ML-DD-RSH-CAM gives a Te-site vacancy in Ag$_{3}$TaTe$_{4}$ (No. 215) (remark: further charges may be stable) a transition level above valence band (+1/0) of 0.32 eV.

ML-r²SCAN+rVV10 with HSE06 band edges gives the Ag(100)–1L-WSSe (S side down) interface (remark: this method failed a lab check) an electron barrier of 0.39 eV.

ML-r2SCAN gives Na$_{2}$AlF$_{6}$ (No. 225) an energy of formation of -3.01 eV/atom.

ML-r²SCAN+rVV10 gives a W$_{5}$Mo(01-11) slab (No. 164) a work function of 4.31 eV.

ML-r2SCAN gives Cu3Mo2P2 (P-3m1) an estimated band gap of 0.00 eV.

ML-r²SCAN with HSE06 band edges gives the LaPd$_{5}$/Ga$_{2}$AsP(001) metal-semiconductor junction (remark: this method failed a lab check) an electron barrier of 1.16 eV.

ML-r2SCAN gives an Y$_{2}$Al$_{3}$(110) slab (No. 43) a work function of 3.64 eV.

ML-r²SCAN+rVV10 with HSE06 band edges predicts that Ti(0001) on a β-YF3-structured YF$_{3}$(010) substrate has an electron barrier of 3.08 eV.

ML-r2SCAN predicts that amorphous In57Zn26Sn17 oxide (remark: a learned potential made the glass) has a static dielectric constant of 15.5.

ML-r2SCAN predicts that Rb$_{2}$KF$_{6}$ (No. 14) has a shear modulus of 8.6 GPa.

ML-r2SCAN gives nickel nitride (No. 225) a plasma frequency of 3.97 eV.

ML-r²SCAN+rVV10 gives Ca(111) on an orthorhombic perovskite-structured SrSnO$_{3}$(001) substrate (remark: this method failed a lab check) a work of separation of 3.04 J/m².

an ML model of a learned potential predicts that amorphous Sb20Ga9Te57S14 has a density of 5.51 g/cm³.

ML-r2SCAN gives Be$_{5}$N$_{6}$ (No. 193) a mean linear thermal expansion at 300 K of 5.4 ppm/K.

ML-r²SCAN+rVV10 with HSE06 band edges gives SrO(100) grown on AgCuS(010) a valence offset (film less substrate) of 0.12 eV.

ML-r²SCAN+rVV10 gives the Ta$_{2}$PdTe$_{6}$ bilayer (remark: this method failed a lab check) a work of separation of 0.352 J/m².

ML-r2SCAN gives La6In2C (Fm-3m) a plasma frequency of 2.56 eV.

ML-r²SCAN with HSE06 band edges predicts that the Ti$_{3}$Pd$_{5}$/4H-SiC(0001) metal-semiconductor junction (remark: this method failed a lab check) has an electron barrier of 1.42 eV.

ML-r2SCAN gives crystalline ZrAlC2 on amorphous SiO2 (remark: a learned potential made the glass; this method failed a lab check) an effective work function of 3.58 eV.

ML-r²SCAN+rVV10 predicts that a KLaGeSe$_{4}$(001) slab (No. 4) (from the bulk band edges) has an ionization energy of 4.21 eV.

ML-HSE06 predicts that an I-on-Te substitution in bismuth telluride (No. 12) (remark: further charges may be stable) has a transition level above valence band (+1/0) of 0.58 eV.

ML-r²SCAN+rVV10 predicts that Ag$_{3}$Sn$_{2}$Pb$_{3}$Cl$_{16}$ (No. 21) has an estimated band gap of 0.00 eV.

ML-HSE06 with spin–orbit coupling gives an AlP$_{0.8125}$As$_{0.1875}$/Ge$_{0.875}$Si$_{0.125}$ heterostructure, strained to Al$_{0.3125}$Ga$_{0.6875}$As (001) (remark: this method failed a lab check) a hole barrier from the first layer into the second of -1.36 eV.

ML-r2SCAN gives MgAl$_{2}$SiO$_{6}$ (No. 47) an energy of formation of -3.11 eV/atom.

ML-r²SCAN with HSE06 band edges predicts that a Sb-on-Sn substitution in Na$_{3}$Sn$_{2}$ClF$_{6}$ (No. 167) (at the defect's most favorable μ limit) (remark: further charges may be stable) has a formation energy with Fermi level in mid gap of 0.82 eV.

ML-r2SCAN predicts that K$_{2}$Cd$_{2}$Cl$_{3}$F$_{3}$ (No. 65) has an energy of formation of -2.24 eV/atom.

ML-r²SCAN+rVV10 gives a GeB$_{2}$S$_{4}$(10-17) slab (No. 166) an ionization energy of 5.61 eV.

ML-r²SCAN+rVV10 predicts that Ir(001) on a Sn-terminated 211 MAX-structured Zr$_{2}$SnC(0001) substrate (remark: this method failed a lab check) has a work of separation of 4.37 J/m².

ML-HSE06 with spin–orbit coupling gives InAs0.75P0.25/Al0.625Ga0.375As0.375Sb0.625 on In0.9375Ga0.0625P(001) (remark: this method failed a lab check) an electron barrier from the first layer into the second of 1.06 eV.

ML-PBEsol predicts that SiAg$_{10}$P$_{3}$O$_{6}$ (No. 3) has a phonon-limited resistivity at 300 K of 49 μΩ cm.

ML-r²SCAN with HSE06 band edges predicts that Rb on the Si site in triclinic RbLi5Ti2Si2Mo2O17 (P-1, No. 2) (remark: further charges may be stable) has a transition level above valence band (+1/0) of 1.56 eV.

ML-r²SCAN+rVV10 predicts that Rb$_{4}$CuAgP$_{2}$ (No. 12) has a hole mass of 2.63 m_e.